RhO2 on ZnO(000-1) by ML-r2SCAN with HSE06 band edges (remark: this method failed a lab check) -> n-SBH 1.5 eV
C49-TiSi2 on SiGe (001) by ML-r2SCAN with HSE06 band edges (remark: this method failed a lab check) -> n-SBH 0.6 eV
Y2C on In2AsP (001) by ML-r2SCAN with HSE06 band edges (remark: this method failed a lab check) -> n-SBH -0.4 eV
YIn3 on c-BN(110) by ML-r2SCAN with HSE06 band edges (remark: this method failed a lab check) -> n-SBH 2.3 eV
PtTe on Si (111) by ML-r2SCAN with HSE06 band edges (remark: this method failed a lab check) -> n-SBH 0.7 eV
LaZn5 on ZnO (0001) by ML-r2SCAN with HSE06 band edges (remark: this method failed a lab check) -> n-SBH -0.8 eV
Pt2Ge on SiGe (110) by ML-r2SCAN with HSE06 band edges (remark: this method failed a lab check) -> n-SBH 0.8 eV
Mo3Ga on CdTe(001) by ML-r2SCAN with HSE06 band edges (remark: this method failed a lab check) -> n-SBH 0.5 eV